a-Si0.64Ca0.26Zr0.1O0.799N0.628 by ML-DFT (r2SCAN) (remark: a learned potential made the glass) → total dielectric constant (electronic + ionic) 10
amorphous Si72Al28 oxynitride with 10% N by ML-DFT (r2SCAN) (remark: a learned potential made the glass) → total dielectric constant (electronic + ionic) 5.1
amorphous Ta54Mo26Hf20 oxide by ML-DFT (r2SCAN) (remark: a learned potential made the glass) → total dielectric constant (electronic + ionic) 17
amorphous 88.9SiO2·8.3B2O3·2.8Na2O by ML-DFT (r2SCAN) (remark: a learned potential made the glass) → total dielectric constant (electronic + ionic) 4.0
amorphous Ta82Ba18 oxide by ML-DFT (r2SCAN) (remark: a learned potential made the glass) → total dielectric constant (electronic + ionic) 18
amorphous 45.6ZrO2·37.4TiO2·8.8Al2O3·8.2Ta2O5 by ML-DFT (r2SCAN) (remark: a learned potential made the glass) → total dielectric constant (electronic + ionic) 22
amorphous 76.7SiO2·11.1Na2O·12.2GeO2 by ML-DFT (r2SCAN) (remark: a learned potential made the glass) → total dielectric constant (electronic + ionic) 5.1
a-Ge89N11 (mass density 2.238 g cm⁻³) by ML-DFT (r2SCAN) (remark: a learned potential made the glass) → total dielectric constant (electronic + ionic) 22
amorphous Y38Zr28Al24Hf10 oxide by ML-DFT (r2SCAN) (remark: a learned potential made the glass) → total dielectric constant (electronic + ionic) 18
amorphous S11Sb82Te7 by ML-DFT (r2SCAN) (remark: a learned potential made the glass) → total dielectric constant (electronic + ionic) 42
amorphous 25.8Na2O·25.8Al2O3·48.5SiO2 by ML-DFT (r2SCAN) (remark: a learned potential made the glass) → total dielectric constant (electronic + ionic) 6.3
amorphous 64Al2O3·21P2O5·15Y2O3 by ML-DFT (r2SCAN) (remark: a learned potential made the glass) → total dielectric constant (electronic + ionic) 8
a-Ca0.56B0.44O0.61N0.407 by ML-DFT (r2SCAN) (remark: a learned potential made the glass) → total dielectric constant (electronic + ionic) 11
amorphous V44Zr43Te13 oxide by ML-DFT (r2SCAN) (remark: a learned potential made the glass) → total dielectric constant (electronic + ionic) 20
amorphous 56SnO2·36ZnO·8WO3 by ML-DFT (r2SCAN) (remark: a learned potential made the glass) → total dielectric constant (electronic + ionic) 15
amorphous 26.6Ta2O5·44.3SiO2·29.1HfO2 by ML-DFT (r2SCAN) (remark: a learned potential made the glass) → total dielectric constant (electronic + ionic) 11